These calculated values have been blurred a little, so none is exact.

Using approximate r²SCAN, we find that the energy to transfer the dopant from the In₀.₅Ga₀.₅As interior to the interface for Si_Al, Si_Ga or Si_In at the In₀.₅Al₀.₅As/In₀.₅Ga₀.₅As(001) interface (1.44×10¹⁴/cm²) is about 0.03 eV.
The approximate r2SCAN+rVV10 ideal work of separation for P212121 Ag2SiO3(001) on P4/nmm NaMgAs(001) is 1.24 J/m².
The approximate HSE06 functional places the E_bind (neutral defects, isolated defects minus complex) for F replacing O paired with the O self-interstitial in β-Ga₂O₃ (No. 12) (remark: F_O–O_i(0) has rearranged away from the named sites) at about 1.9 eV.
Approximate HSE06 + spin-orbit coupling puts the conduction band offset of the second layer with respect to the first layer for the In₀.₁₂₅Ga₀.₈₇₅As–GaAs₀.₈₇₅Sb₀.₁₂₅ heterointerface on GaAs(001) at about -0.06 eV.
The approximate HSE06 data give the 3D migration barrier for diffusion of the As_Ge-V_Ge complex in diamond-cubic Ge (q = -2, unpaired electrons: 1) (remark: At the lowest form or the saddle a carrier is only weakly bound, and spreads over much of the supercell; The program warned of excitonic_instability at the lowest form or on the highest hop, so an electronic state may not be the lowest) as about 1.0 eV.
In approximate r²SCAN, the upper limit of the migration energy for three-dimensional diffusion associated with Co interstitial migration in β-Ga₂O₃ (q = +1, unpaired electrons: 2) is about 1.09 eV.
In the approximate r2SCAN+rVV10 with HSE06 band edges description of ZrNCl/PbI₂ bilayer, the conduction band offset of the top layer with respect to the bottom layer is -0.48 eV.
The value we adopt for the approximate HSE06 + spin-orbit coupling segregation energy relative to the bulk of Se substituting for Si in the film (site 1, 2 Ti and 4 Si neighbors) of the amorphous Ti₀.₅₀Si₀.₅₀/Si contact (wide sample 2) is -1.6 eV.
Question: For WTeS/HfSeS bilayer (remark: this method failed a lab check: barrier for holes), what is the valence band offset of the bottom layer with respect to the top layer in approximate r2SCAN+rVV10 with HSE06 band edges? Answer: -0.62 eV.
The entry for the Si₀.₂₅Ge₀.₇₅–Ge heterointerface on Ge(110) records the approximate HSE06 + spin-orbit coupling valence band offset of the first layer with respect to the second layer as about -0.10 eV.
System: antisite Ga on the As sublattice paired with Mg replacing Ga in cubic GaAs; functional: approximate HSE06; E_bind (neutral defects, isolated defects minus complex): about 1.3 eV.
Result for F replacing C paired with Ti replacing Si in 4H-SiC, approximate HSE06 level, E_bind ((F_C–Ti_Si) (q = -1) formed from F_C (q = 0) + Ti_Si (q = -1), isolated defects minus complex): about 2.32 eV.
The conduction band offset of the film with respect to the substrate obtained with approximate r2SCAN+rVV10 with HSE06 band edges for the BaZnF₄(010)/MgTe₂O₅(001) heterojunction is about 0.4 eV.
We consider a Σ19(331) CSL boundary in Rh with N solute in interstitial void 1, for which the approximate r²SCAN segregation energy per point defect is -0.8 eV.
The short answer is that the approximate HSE06 E_bind (neutral defects, isolated defects minus complex) for a substitutional Bi dopant paired with a H interstitial in diamond cubic Si is about 2.70 eV.
This section concerns diffusion of the Zn_Au-V_Au complex in fcc Au, whose vacancy formation energy in approximate r²SCAN is 0.04 eV.
